Approximate values from a learned model.

ML-r²SCAN+rVV10 run on SrNd2Te16W18Se8 in R-3 finished: rigidity modulus = 32.1 GPa
ML-r²SCAN+rVV10 run on SrP2N4 in P6322 finished: rigidity modulus = 89 GPa
ML-r²SCAN+rVV10 run on Al2Te2S in Fddd finished: rigidity modulus = 14.1 GPa
ML-r2SCAN run on K2Sn(NLi2)6 in R-3 finished: rigidity modulus = 37.5 GPa
ML-r2SCAN run on Zr4Ag2RuAu6 in R-3m finished: rigidity modulus = 39.8 GPa
ML-PBEsol run on YTiZn in P4/nmm finished: rigidity modulus = 34.0 GPa
ML-r2SCAN run on Hf2AlSiSn4P4 in P-3m1 finished: rigidity modulus = 36.0 GPa
ML-r2SCAN run on Hf8In4N5 in P-6m2 finished: rigidity modulus = 94 GPa
ML-r2SCAN run on Ba2GeS4 in Pnma finished: rigidity modulus = 15.1 GPa
ML-r2SCAN run on AgZnScTe3 in P1 finished: rigidity modulus = 17.3 GPa
ML-r²SCAN+U run on Cd2Co3Cr(PO4)6 in R3 finished: rigidity modulus = 51 GPa
ML-r2SCAN run on AsZrVCu in F-43m finished: rigidity modulus = 48.1 GPa
ML-r2SCAN run on Y28ZrSc7SeO35 in P21/m finished: rigidity modulus = 79 GPa
ML-r2SCAN run on Sc2Ni3RhSn4 in P-4m2 finished: rigidity modulus = 26.8 GPa
ML-r²SCAN+rVV10 run on C24H26Br2N4O12 in P2/c finished: rigidity modulus = 6.5 GPa
ML-r²SCAN+rVV10 run on Hg3(BO3)2 in R-3c finished: rigidity modulus = 16.4 GPa
ML-r2SCAN run on Sr7HgO8 in Fm-3m finished: rigidity modulus = 51 GPa
ML-r2SCAN run on LiBaLaMoO6 in R3 finished: rigidity modulus = 42.7 GPa
ML-PBEsol run on Sc3As2 in Pnma finished: rigidity modulus = 55 GPa
ML-r²SCAN+rVV10 run on Hf2Zr2SnGeO12 in C2/c finished: rigidity modulus = 80 GPa
ML-r²SCAN+rVV10 run on Ra6Mn15Hg2W3O44 in P-1 finished: rigidity modulus = 37.9 GPa
ML-r2SCAN run on Ba15Mg2Bi6O11 in Pbam finished: rigidity modulus = 24.0 GPa
ML-r2SCAN run on Ca2IrInN in P4/mmm finished: rigidity modulus = 42.2 GPa
ML-r2SCAN run on EuMn in P4/mmm finished: rigidity modulus = 20.3 GPa
ML-r2SCAN run on ScAg in Pnma finished: rigidity modulus = 26.0 GPa
ML-r²SCAN+rVV10 run on Ga2NbMo2Te5 in I-42m finished: rigidity modulus = 37.1 GPa
ML-r2SCAN run on TiVW in P-1 finished: rigidity modulus = 63 GPa
ML-r²SCAN+U run on Ba2HoCo2Cu2SbO11 in C2 finished: rigidity modulus = 50 GPa
ML-r²SCAN+rVV10 run on SrRhPdBi2 in P21/m finished: rigidity modulus = 19.5 GPa
ML-r²SCAN+rVV10 run on HgSbPd15 in Amm2 finished: rigidity modulus = 40.9 GPa
ML-r2SCAN run on Hf4NiGe in P4/mcc finished: rigidity modulus = 50 GPa
ML-r2SCAN run on Ba3Y4TaAs3O20 in P-4m2 finished: rigidity modulus = 66 GPa